{"compound": "KNaCeBr6", "space_group": "P1", "method": "ML-r2SCAN+rVV10", "conduction-band effective mass [mₑ]": 48}
{"compound": "TaZr₅C₆", "space_group": "C2/m", "system": "(311) slab", "method": "ML-BEEF-vdW, on RPBE's structures", "E_ads(H) from BEEF-vdW [eV]": -0.36}
{"compound": "Sn(100) on ZnWO4(010) (wolframite structure)", "method": "ML-r2SCAN+rVV10 with HSE06 band edges", "n-type Schottky barrier height [eV]": 0.56}
{"compound": "HfTe₅(010) [Cmcm]/La₂O₃(01-11) [P-3m1]", "method": "ML-r2SCAN+rVV10 with HSE06 band edges", "remark": "this method failed a lab check", "n-type Schottky barrier height [eV]": 3.71}